Within ML-r2SCAN+rVV10, a (112)-oriented ZnMg₅Sb₄ surface [I2₁2₁2₁] (from the bulk band edges) is found to have an ionization energy of 4.68 eV. a (100)-oriented CrOHCl₂ surface [Fddd] (from the bulk band edges) was studied in ML-r2SCAN+U, where its ionization energy equals 7.11 eV. Within ML-HSE06, a (112̄0)-oriented NbRb₃Te₃Se surface [R3m] (from the bulk band edges) is found to have an ionization energy of 4.08 eV. Within ML-r²SCAN, a (110)-oriented Bi₂CdK₄ surface [Cc] (from the bulk band edges) is found to have an ionization energy of 2.54 eV. The (100) surface of LiInAlSbN4 [P21/c] (from the bulk band edges) was studied in ML-HSE06, where its ionization energy equals 5.92 eV. a (010)-oriented Si₂Se₅ surface [Cc] (from the bulk band edges) was studied in ML-r2SCAN+rVV10, where its ionization energy equals 5.91 eV. a (130)-oriented Sc(OH)₂·H₂O surface [Pmc2₁] (from the bulk band edges) was studied in ML-HSE06, where its ionization energy equals 6.71 eV. Within ML-HSE06, a (210)-oriented FePdF₅ surface [P2₁3] (from the bulk band edges) is found to have an ionization energy of 8.98 eV. a (001)-oriented Hg₂PO₃Nb surface [Pnma] (from the bulk band edges) was studied in ML-r²SCAN, where its ionization energy equals 5.91 eV. a (010)-oriented GaK₂As₂ surface [P2₁/c] (from the bulk band edges) was studied in ML-HSE06, where its ionization energy equals 3.07 eV. a (001)-oriented ZrTiO₄ surface [I4̄2d] (from the bulk band edges) was studied in ML-r²SCAN, where its ionization energy equals 7.79 eV. Within ML-r²SCAN, a (100)-oriented TbRbP₂S₆ surface [P1̄] (from the bulk band edges) (remark: 4f levels left out) is found to have an ionization energy of 5.85 eV. Within ML-r2SCAN+U, a (100)-oriented Zr₃Mg₂O₈ surface [C2/m] (from the bulk band edges) is found to have an ionization energy of 6.35 eV. Within ML-HSE06, a (114)-oriented Ga₃AgP₂Se₂ surface [P4̄m2] (from the bulk band edges) is found to have an ionization energy of 5.60 eV. a (101)-oriented C₁₀H₁₄ surface [P2₁/c] (from the bulk band edges) was studied in ML-r²SCAN, where its ionization energy equals 5.63 eV. Within ML-r²SCAN, the (10-1) surface of AuTiF6 [P-1] (from the bulk band edges) is found to have an ionization energy of 8.35 eV. a (100)-oriented Be₄ZnS₅ surface [Cmc2₁] (from the bulk band edges) was studied in ML-HSE06, where its ionization energy equals 6.92 eV. Within ML-HSE06, the (001) surface of K4MgCrMo2O12 [P-4m2] (from the bulk band edges) is found to have an ionization energy of 6.58 eV. a (012)-oriented Y₂S₆O₂₁ surface [P1̄] (from the bulk band edges) was studied in ML-r²SCAN, where its ionization energy equals 9.03 eV. Within ML-HSE06, a (100)-oriented TiCd₂O₄ surface [I4̄2m] (from the bulk band edges) is found to have an ionization energy of 8.12 eV. Within ML-HSE06, a (121)-oriented ReTe₂Cl₄ surface [I4̄] (from the bulk band edges) is found to have an ionization energy of 6.82 eV. a (113̄)-oriented Rb₃LaAs₂O₈ surface [P2/m] (from the bulk band edges) was studied in ML-HSE06, where its ionization energy equals 6.95 eV. Within ML-r²SCAN, the (20-1) surface of Sr2VO3(PO4) [Cm] (from the bulk band edges) is found to have an ionization energy of 6.88 eV. a (0001)-oriented Al₃GaO₆ surface [P3̄m1] (from the bulk band edges) was studied in ML-r2SCAN+rVV10, where its ionization energy equals 7.58 eV. The (21̄1̄3) face of zinc hexafluorotitanate (ZnTiF₆) [R3̄] (from the bulk band edges) was studied in ML-r²SCAN, where its ionization energy equals 10.50 eV. Within ML-r2SCAN+rVV10, a (110)-oriented Mg₄CaTe₅ surface [C2/m] (from the bulk band edges) is found to have an ionization energy of 5.09 eV. The (012) face of yttrium borate (YBO₃) [Pnma] (from the bulk band edges) was studied in ML-r²SCAN, where its ionization energy equals 6.77 eV. Within ML-HSE06, a (102)-oriented C₄H₂₀B₂₀Te₄ surface [P1̄] (from the bulk band edges) is found to have an ionization energy of 6.10 eV. Within ML-HSE06, a (100)-oriented IrGeSe surface [P2₁/c] (from the bulk band edges) is found to have an ionization energy of 5.63 eV. a (022̄1)-oriented IrCsF₆ surface [R3̄] (from the bulk band edges) was studied in ML-r²SCAN, where its ionization energy equals 6.98 eV. Within ML-r²SCAN, a (001)-oriented Hf₂CuGd₄O₁₂ surface [P1̄] (from the bulk band edges) is found to have an ionization energy of 6.07 eV. a (112̄0)-oriented AlBa₂TeO₆ surface [R3̄m] (from the bulk band edges) was studied in ML-r²SCAN, where its ionization energy equals 4.38 eV.